Surrogate-model predictions

Task: estimate the ML-estimated HSE06 result for a complex of a single Ni interstitial and a single P atom replacing Hf at nearest-neighbour separation in monoclinic HfO2.
Answer: binding energy (attraction positive) for P_Hf(+1) + Ni_i(+1) → P_Hf–Ni_i(+2) 0.75 eV

Task: estimate the surrogate HSE06 result for Ca on Ga's site next to Mg on Ga's site in beta-Ga2O3.
Answer: binding energy associated with Ca_Ga(-1) + Mg_Ga(-1) → Ca_Ga–Mg_Ga(-2) -0.47 eV

Q: What does ML-predicted HSE06 give for a nearest-neighbor pair of a magnesium interstitial and a potassium interstitial in MgO (Fm-3m) (remark: shallow levels aren't counted)?
A: The transition level above valence band (+3/+2) is 5.2 eV.

Q: What does ML-estimated HSE06 give for S on Si's site next to Sc on Ge's site in zinc-blende SiGe (an ordered alloy) (remark: shallow levels aren't counted)?
A: The energy of the +1/0 transition above the valence band top is 0.82 eV.

Q: What does estimated HSE06 give for the Ge_Ga-Li_i complex in wurtzite GaN?
A: The binding energy of the complex formed via Ge_Ga(+1) + Li_i(+1) + 2 e⁻ → Ge_Ga–Li_i(0) is -0.47 eV.

Q: What does ML-estimated HSE06 give for substitutional N on the C site in the first coordination shell of substitutional O on the C site in C (Fd-3m)?
A: The binding energy with the Fermi level at mid-gap is 2.95 eV.

Q: What does ML-estimated HSE06 give for diffusing Si interstitials with charge +2 in θ-Al2O3?
A: The kinetic barrier to long-range diffusion is 0.98 eV.

Task: estimate the ML-predicted HSE06 result for a complex of Sc on the Ga site and interstitial Cr in CuAu-I ordered InGaAs2 (P-4m2) (an ordered alloy) (remark: shallow levels aren't counted).
Answer: ε(+2/+1) − E_V 0.13 eV

Task: estimate the ML-estimated HSE06 result for a nearest-neighbor pair of rhenium replacing a silicon atom and niobium at a silicon site in low quartz (SiO2).
Answer: binding energy (attraction positive) for Nb_Si(+1) + Re_Si(0) → Nb_Si–Re_Si(+1) 0.76 eV

Task: estimate the ML-estimated HSE06 result for a single Li interstitial next to a vacancy on the N sublattice in sinoite (Si2N2O).
Answer: binding energy in the neutral charge state 4.46 eV

Task: estimate the ML-predicted HSE06 result for the Au_Si-Ge_C pair in 4H-SiC.
Answer: fixed-charge binding energy for Au_Si(-3) + Ge_C(0) → Au_Si–Ge_C(-3) 0.34 eV

Task: estimate the ML-r2SCAN result for interstitial Sn atoms [+2] in tetragonal ZrO2.
Answer: migration enthalpy 1.79 eV

Task: estimate the ML-HSE06 result for one Al atom in place of a host W atom and the Si_W substitutional defect on neighbouring sites in 2H-WS2 (P63/mmc).
Answer: binding energy of the neutral pair 0.25 eV

Q: What does ML-estimated HSE06 give for the Zn-on-Ti substitution and one Be atom in place of a host Ti atom on neighbouring sites in anatase TiO2?
A: The Fermi-level-dependent binding energy at the conduction band's bottom is -0.2 eV.

Task: estimate the surrogate HSE06 result for Cd substituting for Zn immediately neighbouring the Lu_Zn substitutional defect in zinc-blende ZnS (F-43m).
Answer: energy lowering upon pairing, Cd_Zn(0) + Lu_Zn(-1) → Cd_Zn–Lu_Zn(-1) 0.11 eV

Q: What does ML-estimated HSE06 give for the Cu_Ga-Sr_Ga pair in zinc-blende GaAs?
A: The energy gain upon Cu_Ga(0) + Sr_Ga(+1) → Cu_Ga–Sr_Ga(+1) is 0.56 eV.